Approximate values: calculated results with some random noise added.

For a system consisting of a Σ3 (111) twin boundary in molybdenum with sulfur replacing the host atom at the spacious site, the approximate r2SCAN (VASP, on a learned potential's structure, cutoff ev: 450, mesh ang: 32, semicore: True) E_seg per defect is about -3.09 eV.
For a system consisting of a Σ5(310) grain boundary in Cu with O in hole 1 and S for its roomy atom, the approximate r2SCAN (Ansatz, on a learned potential's structure, mesh ang: 32) E_seg per defect is -1.37 eV.
For a system consisting of the second configuration of the Σ = 13 (510) CSL boundary in copper with the compressed lattice site left vacant, the approximate r2SCAN E_seg per defect is about -1.57 eV.
Within approximate r2SCAN (Ansatz, on a learned potential's structure, coarse mesh), the E_seg per defect for a Σ3(112) grain boundary in W with C in hole 1, in a 2-fold cell comes to about -1.7 eV.
Result for a (112̄4) grain boundary in ruthenium with sulfur occupying interstitial position 2, approximate r2SCAN (VASP, on a learned potential's structure, cutoff ev: 450, mesh ang: 32, semicore: True) level, E_seg per defect: -2.12 eV.
For a Σ5(210) copper grain boundary with carbon occupying interstitial position 2, the approximate r2SCAN E_seg per defect is about -1.0 eV.
Using approximate LDA (VASP, on a learned potential's structure, mesh ang: 32), we find that the E_seg per defect for Ir Σ5(210) GB (×2 cell) + P_i (site 1) + B_i (site 2) is about -1.67 eV.
Checked the approximate r2SCAN (Ansatz, mesh ang: 32) E_seg per defect for the C-decorated Co Σ9(114) grain boundary (GB variant 2, interstitial sites 1 and 3 both occupied) and got about -1.0 eV.
For a Σ5(310) grain boundary in Mo with S in hole 3, the approximate r2SCAN E_seg per defect is about -2.9 eV.
In the approximate r2SCAN description of a Σ11(113) grain boundary in Mo with C at interstitial site 1 and a vacancy at the most open host site, the E_seg per defect is about -1.37 eV.
